Predictions of a model fitted to DFT for known or invented materials

SbAs5O15 (#11) was studied in ML-r2SCAN+rVV10, where its mean electron mass equals 0.4 m_e.
Within ML-HSE, Lu2Si15HgIr7O48 (#1) is found to have an electronic permittivity of 3.8.
non-crystalline Ga0.53Ge0.24In0.17S0.06 was studied in ML-r2SCAN+rVV10 (remark: a learned potential made the glass), where its formation energy equals 0.1 eV/atom.
Within ML-r2SCAN+rVV10, the potassium gadolinium selenide KGdSe2 (#166) is found to have a bulk modulus of 41 GPa.
Within ML-r2SCAN+rVV10, bilayer MnCoTe4 (remark: this method failed a lab check) is found to have a work of separation of 0.51 J/m².
Within ML-r2SCAN+rVV10, orthorhombic SrHfO3(001) with a delafossite PtCoO2(0001) overlayer (remark: this method failed a lab check) is found to have a work of separation of 2.8 J/m².
InP0.9375Sb0.0625/In0.9375Ga0.0625P on GaAs(110) was studied in ML-HSE06+SOC (remark: this method failed a lab check), where its electron barrier from the first layer into the second equals 0.1 eV.
Within ML-r2SCAN with HSE06 band edges, a Pb_i center in HfGe3Pb2Se3O9 (#1) (remark: further charges may be stable) is found to have a transition level above valence band (+1/0) of 2.1 eV.